Approximate values: calculated results with some random noise added.

The table lists the approximate HSE06 (Ansatz, unrelaxed) segregation energy from the bulk for B substituting for Si in plane 3 (site 3, 4 Si neighbors) at the a-Ti0.50Si0.50/Si interface, sample 7 as about -0.81 eV.
Approximate HSE06 + SOC hole barrier from the first layer into the second for the interface of InGaAs (In content 6.25%) with InAlP (In content 68.75%), (001) orientation, at the in-plane lattice constant of GaAs: 0.40 eV.
We report the approximate HSE06 migration barrier (within the (0 0 1) plane) for diffusion of the C_O-V_O complex in hexagonal La2O3 (P-3m1, net charge 0) as about 0.97 eV.
Applied to B on Si's site next to B on Si's site in β-Si3N4 (P63/m) (remark: the host may rearrange around B_Si–B_Si(0)), approximate PBE0 gives the binding energy (positive if they attract) (B_Si(0) + B_Si(0) → B_Si–B_Si(0)) as 1.02 eV.
Next is a pair made of Hf-site Sr and Hf-site Ta (Sr_Hf–Ta_Hf) in HfO2 (Pca21), where approximate HSE06 puts the transition level below conduction band (-1/-2) at 1.28 eV.
The approximate r²SCAN result for the top of the highest hop in which the guest moves of diffusion of the S_N-V_N complex in orthorhombic Si2N2O (Cmc21, doubly positive) (remark: At the highest saddle the closed shell isn't the lowest electronic state) is about 3.93 eV.
